Wherever a method is named below, the value is a machine-learned estimate of what it would give, not a calculation or measurement. Some random noise has been added.

We report the ML-DFT-HSE06 pair binding energy (positive = bound) for neutral pair from neutral constituents for a Ga atom occupying a Ge lattice site neighboring interstitial Au in zinc-blende Si$_{0.5}$Ge$_{0.5}$ (F$\bar{4}$3m, no. 216, modeled as an ordered alloy) as about 0.77 eV.
Note on Mg_Si–O_Si in Si: Eb for neutral defects (energy cost of separating the pair) with ML-DFT-HSE06 is about 3.35 eV.
ML-DFT-HSE06 | a P–W defect pair (P_Si–W_i) in zinc-blende Si0.5Ge0.5 (No. 216, compositionally ordered alloy) | binding energy of the complex (neutral defects, positive if bound) | about 0.0 eV
The short answer is that the ML-DFT-r2SCAN segregation energy per dopant atom for magnesium on a host lattice site at an interface site in the YGa$_2$/SiGe(001) stack (remark: an idealized interface) is about -1.60 eV.
For a system consisting of a single sulfur interstitial located at the Si(001)/Sc$_{0.9}$Al$_{0.1}$O$_{1.5}$ boundary (remark: an idealized interface; a learned potential made the glass), the ML-DFT-r2SCAN energy of segregation (dopant at the optimal interface site minus dopant in the semiconductor) is -2.3 eV.
The ML-DFT-r2SCAN best-site segregation energy for hafnium at an interstitial site at the junction of LaSe (relaxed from COD 1539378) and Si(111) (remark: an idealized interface) is -1.67 eV.
Q: What is the ML-DFT-HSE06 binding energy (positive if they attract) (between neutral defects) for interstitial Ag next to interstitial Ru in diamond cubic Si (Fd-3m)? A: about 0.5 eV.
ML-DFT-HSE06 puts the binding energy (positive if they attract) (between neutral defects) for vanadium on Ge's site next to interstitial Na in zinc-blende SiGe (F-43m, an ordered alloy) at 0.9 eV.
ML-r²SCAN+rVV10 relaxed separation work (lower of the values for leaving the impurity on the film or on the substrate) for the Nb(110)/HfO$_2$(101) (tetragonal zirconia structure) interface with phosphorus at a coverage of 0.56 ML (remark: this method failed a lab check: a work of adhesion's change between two substrates): about 1.09 J/m2.
